Estimates for ideal, clean interfaces

Q: What does estimated r2SCAN+rVV10 give for trigonal neodymium oxysulfide (0001) grown on rhombohedral KErTe2 (10-11)?
A: The work of separation is 0.4 J/m².

Task: estimate the estimated r2SCAN+rVV10 result for Pnma P2O5(100) on Ibam Ba2ZnAs2(010).
Answer: work of separation 0.4 J/m²

Task: estimate the estimated r2SCAN+rVV10 result for NiAs-type rhodium monotelluride (10-10) grown on hexagonal molybdenum disulfide (0001) (remark: this method failed a lab check: work of separation).
Answer: work of separation 0.3 J/m²

Q: What does estimated r2SCAN+rVV10 give for monoclinic Pd5B2 (201) grown on B2 YAg (111)?
A: The work of separation is 3.5 J/m².

Task: estimate the estimated r2SCAN+rVV10 result for Cmc21 WP2(010) on I4/mcm RbN3(101) (remark: this method failed a lab check: work of separation).
Answer: work of separation 0.6 J/m²

Task: estimate the estimated r2SCAN+rVV10 result for orthorhombic Ba2PdF6 (100) grown on orthorhombic zinc orthostannate (001) [spinel (100)].
Answer: work of separation 1.1 J/m²

Q: What does estimated r2SCAN+rVV10 give for hexagonal zirconium (0001) grown on bcc sodium (110)?
A: The work of separation is 1.3 J/m².

Q: What does estimated r2SCAN+rVV10 give for P-3m1 SrZn2P2(10-11) on Fd-3m Ge(110)?
A: The work of separation is 0.7 J/m².

Q: What does estimated r2SCAN+rVV10 give for fcc copper (111) grown on trigonal samarium oxysulfide (01-11) (remark: this method failed a lab check: work of separation)?
A: The work of separation is 1 J/m².

Task: estimate the estimated r2SCAN+rVV10 result for D022 NbGa3 (001) grown on cubic Laves phase YNi2 (100).
Answer: work of separation 3 J/m²

Q: What does estimated r2SCAN+rVV10 give for hexagonal Nb5N6 (10-12) grown on orthorhombic copper germanide (100)?
A: The work of separation is 1.8 J/m².

Q: What does estimated r2SCAN+rVV10 give for Cmcm YSi(001) on I4/mmm Ba2ZnN2(001) (remark: this method failed a lab check: work of separation)?
A: The work of separation is 1.3 J/m².

Q: What does estimated r2SCAN+rVV10 give for L10 platinum manganese (001) grown on tetragonal titanium aluminide (101)?
A: The work of separation is 4 J/m².

Task: estimate the estimated r2SCAN+rVV10 result for tetragonal InGaP2 (112) [zincblende (110)] grown on hexagonal praseodymium bromide (10-11).
Answer: work of separation 0.4 J/m²

Task: estimate the estimated r2SCAN+rVV10 result for tetragonal Nb4O5 (100) grown on tetragonal nickel fluoride (110) (remark: this method failed a lab check: work of separation).
Answer: work of separation 1.5 J/m²

Q: What does estimated r2SCAN+rVV10 give for hexagonal vanadium diboride (10-11) grown on orthorhombic vanadium monoboride (001)?
A: The work of separation is 7 J/m².

Q: What does estimated r2SCAN+rVV10 give for orthorhombic perovskite SRO (010) grown on orthorhombic hafnium monosilicide (110)?
A: The work of separation is 3.4 J/m².

Task: estimate the estimated r2SCAN+rVV10 result for the barium tungstate (101)/CuAu (101) interface (remark: this method failed a lab check: a work of adhesion's change between two substrates).
Answer: work of separation 0.5 J/m²

Task: estimate the estimated r2SCAN+rVV10 result for tetragonal iron platinum (100) grown on cubic iron (110).
Answer: work of separation 4.4 J/m²

Q: What does estimated r2SCAN+rVV10 give for the tungsten disilicide (101)/platinum (001) interface (remark: this method has passed no lab check, and failed one on pairs that react)?
A: The work of separation is 4.8 J/m².

Q: What does estimated r2SCAN+rVV10 give for P-3m1 ZrTe2(0001) on Pm-3m Ca3SnO(100) (remark: this method failed a lab check: work of separation)?
A: The work of separation is 0.9 J/m².

Task: estimate the estimated r2SCAN+rVV10 result for the diniobium carbide (0001)/sodium (110) interface (remark: this method has passed no lab check, and failed one on pairs that react).
Answer: work of separation 1.4 J/m²

Task: estimate the estimated r2SCAN+rVV10 result for P6/mmm BaAg5(0001) on Fm-3m Co2MnSn(111).
Answer: work of separation 2.6 J/m²

Task: estimate the estimated r2SCAN+rVV10 result for Cmcm CaAg(001) on C2/m NbTe2(20-1).
Answer: work of separation 1.3 J/m²

Task: estimate the estimated r2SCAN+rVV10 result for tetragonal V3B2 (100) grown on cubic iron rhodium (110).
Answer: work of separation 4.8 J/m²

Task: estimate the estimated r2SCAN+rVV10 result for hexagonal Pd2Ge (11-21) grown on α-W (110).
Answer: work of separation 4 J/m²

Task: estimate the estimated r2SCAN+rVV10 result for hexagonal zirconium (0001) grown on corundum-type Mg4Nb2O9 (0001) (remark: this method failed a lab check: work of separation).
Answer: work of separation 1.5 J/m²

Task: estimate the estimated r2SCAN+rVV10 result for hexagonal aluminum diboride (10-12) grown on cubic nickel monoaluminide (110).
Answer: work of separation 2.7 J/m²

Task: estimate the estimated r2SCAN+rVV10 result for P4/mmm FePt(001) on Fm-3m TaC(100).
Answer: work of separation 3.5 J/m²

Q: What does estimated r2SCAN+rVV10 give for fcc platinum (100) grown on fcc copper (111)?
A: The work of separation is 4.1 J/m².

Q: What does estimated r2SCAN+rVV10 give for the molybdenum disilicide (101)/barium (110) interface (remark: this method has passed no lab check, and failed one on pairs that react)?
A: The work of separation is 2 J/m².

Q: What does estimated r2SCAN+rVV10 give for Fm-3m NbC(100) on Im-3m Ra(100)?
A: The work of separation is 1 J/m².